Values estimated by a neural network for possibly hypothetical materials (not simulated directly):

Compound  Symmetry  System  Functional  Remark  Result
Cu3Au(111) contact to WSSe monolayer (S side down)  -  -  ML-r2SCAN+rVV10 with HSE06 band edges  this method failed a lab check  electron barrier 0.47 eV
BaSr3TiC3O12  P21/c  neutral O vacancy, O-rich  ML-DFT-r2SCAN  -  formation energy 4.60 eV
Cu5MgSi  P4/mmm  -  ML-r2SCAN, from the Fermi surface  -  mean plasma frequency 7.43 eV
AsFe2O6Sc  R3  -  ML-DFT-HSE06  -  electronic permittivity 5.15
glassy Ta2O5–Al2O3–La2O3–SiO2 (44.8 mol% Ta2O5, 25.7 mol% Al2O3, 20 mol% La2O3, 9.5 mol% SiO2)  -  -  ML-DFT-HSE06  a learned potential made the glass  estimated gap with tail states 5.06 eV
Mn2O12SnTi3  P-1  -  ML-HSE06, on the structure from r2SCAN+U  -  electronic permittivity 6.17
In3Mn2Ni2Pd9  P6mm  -  ML-DFT-r2SCAN  -  plasma frequency 3.69 eV
glassy Ga28Ta22Te22Se28 (at.%)  -  -  ML-DFT-r2SCAN  a learned potential made the glass  static dielectric constant 16.8